{"formula": "Pd₂RuPtLa₈", "sg": "P2/m", "xc": "ML-r2SCAN", "ΔHf [eV per atom]": -0.6}
{"formula": "YTl₉Te₆", "sg": "I4/m", "xc": "ML-r²SCAN+rVV10 and PBEsol", "ε(0)": 55}
{"formula": "amorphous Fe₀.₇₉Zr₀.₁₃Si₀.₀₈", "xc": "ML-r2SCAN", "remark": "a learned potential made the glass", "gravimetric density [g/cm^3]": 7.3}
{"formula": "F-43m AlP(110) on R-3m RbYS2(10-11)", "xc": "ML-r²SCAN+rVV10 with HSE06 band edges", "hole barrier from the film into the substrate [eV]": 0.6}
{"formula": "Cu8Hf15RuO40", "sg": "P1", "xc": "ML-HSE06", "predicted VBM–CBM gap [eV]": 2.2}
{"formula": "VBa₂OF₆", "sg": "Cc", "xc": "ML-r²SCAN+U and HSE06", "high-frequency dielectric constant": 2.6}
{"formula": "CoScPuYbSi₄", "sg": "R3̄m", "case": "pair of Co_Si and Si_Co antisite defects, charge: 0", "xc": "ML-r2SCAN", "E_f (close antisite pair) [eV]": 1.5}
{"formula": "NbTa₂Te₆", "sg": "C2/m", "xc": "ML-r2SCAN", "predicted VBM–CBM gap [eV]": 0.0}